Estimated by a model fitted to DFT

{"formula": "rhombohedral Sr2NI(11-20)/InSe(0001) (P63/mmc) interface", "xc": "ML-r2SCAN+rVV10", "work per unit area to separate the interface into two free surfaces [J/m^2]": 0.33}
{"formula": "Imma BaAg2(112) on P21/m HfSe3(001)", "xc": "ML-r2SCAN+rVV10", "remark": "this method failed a lab check: work of separation", "work per unit area to separate the interface into two free surfaces [J/m^2]": 1.23}
{"formula": "I4/mcm Ni2B(110) on P4/nmm NdOBr(001)", "xc": "ML-r2SCAN+rVV10", "remark": "this method failed a lab check: work of separation", "work per unit area to separate the interface into two free surfaces [J/m^2]": 0.52}
{"formula": "trigonal Mg3Sb2(10-11)/cubic Ar(100) interface", "xc": "ML-r2SCAN+rVV10", "work per unit area to separate the interface into two free surfaces [J/m^2]": 0.14}
{"formula": "cubic ScPt(111)/hexagonal K3Sb(0001) interface", "xc": "ML-r2SCAN+rVV10", "remark": "this method failed a lab check: work of separation", "work per unit area to separate the interface into two free surfaces [J/m^2]": 0.86}
{"formula": "cubic Nb(100)/orthorhombic Ag2BaSnS4(010) interface", "xc": "ML-r2SCAN+rVV10", "remark": "this method failed a lab check: work of separation", "work per unit area to separate the interface into two free surfaces [J/m^2]": 2.89}
{"formula": "cubic Cu(111)/cubic Nb3Sn(110) interface", "xc": "ML-r2SCAN+rVV10", "work per unit area to separate the interface into two free surfaces [J/m^2]": 3.62}
{"formula": "trigonal SrMg2Bi2(0001)/hexagonal SrIn2P2(0001) interface", "xc": "ML-r2SCAN+rVV10", "work per unit area to separate the interface into two free surfaces [J/m^2]": 1.07}
{"formula": "W(100) (Im-3m)/cubic MgSe2(110) interface", "xc": "ML-r2SCAN+rVV10", "remark": "this method failed a lab check: work of separation", "work per unit area to separate the interface into two free surfaces [J/m^2]": 3.06}
{"formula": "cubic Ni(111)/tetragonal SnO2(110) interface", "xc": "ML-r2SCAN+rVV10", "remark": "this method failed a lab check: work of separation", "work per unit area to separate the interface into two free surfaces [J/m^2]": 1.72}
{"formula": "cubic Au(100)/cubic ThGe(100) interface", "xc": "ML-r2SCAN+rVV10", "work per unit area to separate the interface into two free surfaces [J/m^2]": 2.42}
{"formula": "R-3m MoB2(10-14) on P63/mmc NbSe2(0001)", "xc": "ML-r2SCAN+rVV10", "work per unit area to separate the interface into two free surfaces [J/m^2]": 1.23}
{"formula": "cubic Pd(111)/cubic TiTc(111) interface", "xc": "ML-r2SCAN+rVV10", "work per unit area to separate the interface into two free surfaces [J/m^2]": 5}
{"formula": "TiO2(110) (rutile type) covered by Tl(0001)", "xc": "ML-r2SCAN+rVV10", "remark": "this method failed a lab check: a work of adhesion's change between two substrates", "reversible work per unit area to separate the interface into two free surfaces [J/m^2]": 0.83}
{"formula": "hexagonal Sr(10-11)/cubic ScAl3(100) interface", "xc": "ML-r2SCAN+rVV10", "work per unit area to separate the interface into two free surfaces [J/m^2]": 1.66}
{"formula": "hexagonal Mg(10-10)/cubic LaRu2(100) interface", "xc": "ML-r2SCAN+rVV10", "work per unit area to separate the interface into two free surfaces [J/m^2]": 2.45}
{"formula": "rock salt-structured TiC(001) covered by Sr(111)", "xc": "ML-r2SCAN+rVV10", "remark": "this method has passed no lab check, and failed one on pairs that react", "reversible work per unit area to separate the interface into two free surfaces [J/m^2]": 1.4}
{"formula": "P42/mnm IrO2(101) on Fd-3m TiW(100) [bcc (100)]", "xc": "ML-r2SCAN+rVV10", "work per unit area to separate the interface into two free surfaces [J/m^2]": 5.32}
{"formula": "rhombohedral NaLuS2(0001)/orthorhombic Ta3N5(001) interface", "xc": "ML-r2SCAN+rVV10", "work per unit area to separate the interface into two free surfaces [J/m^2]": 1.05}
{"formula": "I4/mmm TiGa3(001) on I-42d CuInSe2(103)", "xc": "ML-r2SCAN+rVV10", "remark": "this method failed a lab check: work of separation", "work per unit area to separate the interface into two free surfaces [J/m^2]": 1.69}
{"formula": "Pm-3m PdCu3(111) on Pm-3m ErMg(111)", "xc": "ML-r2SCAN+rVV10", "work per unit area to separate the interface into two free surfaces [J/m^2]": 3.13}
{"formula": "P63/mmc Hf(10-11) on P-4m2 AlGaAs2(001) [zincblende (100)]", "xc": "ML-r2SCAN+rVV10", "remark": "this method failed a lab check: work of separation", "work per unit area to separate the interface into two free surfaces [J/m^2]": 2.59}
{"formula": "cubic Nb(110)/orthorhombic Hf3AlN(010) interface", "xc": "ML-r2SCAN+rVV10", "work per unit area to separate the interface into two free surfaces [J/m^2]": 3.99}
{"formula": "cubic VIr3(111)/rhombohedral B6As(0001) interface", "xc": "ML-r2SCAN+rVV10", "remark": "this method failed a lab check: work of separation", "work per unit area to separate the interface into two free surfaces [J/m^2]": 4.3}